Compound; Space group; System; Functional; Remark; Result
Cd2SnSiP4; I-4; point defect Ni(Sn); ML-HSE06 hybrid DFT; further charges may be stable; charge-state transition level (+/0) referenced to the VBM 0.03 eV
non-crystalline Sn11Ge52Sb8Te29; -; -; ML-r2SCAN+rVV10; a learned potential made the glass; mass density ρm 5.66 g/cm^3
CaZr gate electrode on a-HfO2, interfacial oxygen 4.5 nm⁻²; -; -; ML-r2SCAN meta-GGA; a learned potential made the glass; unrelaxed work of separation 3.34 J/m2
potassium lead samarium oxide KPbSmO4; P4_122; (110) surface; ML-r2SCAN meta-GGA; 4f levels left out; valence band maximum below the vacuum level 4.79 eV
Ra4Sr2Hf5TiO18; Amm2; -; ML-r2SCAN meta-GGA; -; bulk modulus B 160 GPa
non-crystalline 48PbO·48ZrO2·4GeO2; -; -; ML-r2SCAN+rVV10; a learned potential made the glass; mass density ρm 6.74 g/cm^3
In0.75Al0.25As0.75Sb0.25/In0.4375Al0.1875Ga0.375As0.6875Sb0.3125 heterostructure (substrate: InAs(110)); -; -; ML-HSE06 + SOC; this method failed a lab check; hole barrier from the first layer into the second layer -0.11 eV
francium palladium chloride Fr2PdCl5; P4/mmm; -; ML-r2SCAN+rVV10; -; valence-band hole effective mass 0.215 mₑ
rubidium sodium ruthenium chloride Rb2NaRuCl6; C2/m; -; ML-r2SCAN+rVV10; -; E_form -1.70 eV/atom
bcc Nb; -; isolated In solute atom; ML-r2SCAN meta-GGA; -; solution energy relative to the elemental solute -0.33 eV
P-6m2 TaN (10-10)/Pm-3m BaZrO3 (100); -; -; ML-r2SCAN+rVV10; this method failed a lab check; ideal work of separation (W_sep) 1.68 J/m2
BaRu2O6; P-31m; -; ML-PBEsol+U; without LO-TO splitting; maximum zone-center phonon frequency (no LO-TO splitting) 652 1/cm
non-crystalline 81.9ZrO2·11.4TiO2·3.6Al2O3·3.1HfO2; -; -; ML-r2SCAN meta-GGA; a learned potential made the glass; static relative permittivity 23.1
Cmcm BaPdS2 (010) on top of P-4m2 AlInP2 (100) [zincblende (110)]; -; -; ML-r2SCAN+rVV10 with HSE06 band edges; -; hole barrier from the film into the substrate -0.42 eV
film of I4/mmm Mn2Au (110) on C2/c CaAl4O7 (110); -; -; ML-r2SCAN+rVV10 with HSE06 band edges; this method failed a lab check; n-SBH 2.19 eV
crystalline MoAlN2 on amorphous ZrO2; -; -; ML-r2SCAN meta-GGA; a learned potential made the glass; unrelaxed work of separation 2.81 J/m2